Surrogate-model predictions

formula & system & method & E$_b$ (energy cost of separating the pair) for Hf$_\text{In}^{+}$ + W$_\text{In}^{3+}$ -> (Hf$_\text{In}$-W$_\text{In}$)$^{4+}$ [eV] \\
\hline
bixbyite In$_2$O$_3$ & tungsten–hafnium complex (W$_\text{In}$–Hf$_\text{In}$) & ML-DFT-HSE06 & -0.91 \\